Learned estimates of DFT results for known or invented materials

TaZr₂InO₈ (P-1), (-241) facet
functional: ML-r2SCAN
ionization potential (IP): 7.21 eV

Ru3Rh4 (I4/mmm), (001) surface
functional: ML-r2SCAN
workfunction: 4.78 eV

Ti₂Zr₃C₃ (P6₃/mcm), (11-20) facet
functional: ML-r2SCAN
workfunction: 3.21 eV

KCrS2 (R-3m), (01-12) surface
functional: ML-r2SCAN
E_ad of H using r²SCAN: 0.55 eV

In(101)/1L-MoTe₂
functional: ML-r2SCAN+rVV10 with HSE06 band edges
remark: this method failed a lab check
barrier height Φ_Bn: 0.36 eV

Ga₂Ni₄Y₃ (C2/m)
functional: ML-r2SCAN
shear modulus G: 33.2 GPa

YGe on BP(001)
functional: ML-r2SCAN with HSE06 band edges
remark: this method failed a lab check
barrier height Φ_Bn: 0.94 eV

melt-quenched amorphous Zr₆₉H₃₁ (at.%, ρ = 1.538 g/cm³)
functional: ML-r2SCAN+rVV10
remark: a learned potential made the glass
formation energy per atom (E_form): -0.24 eV atom⁻¹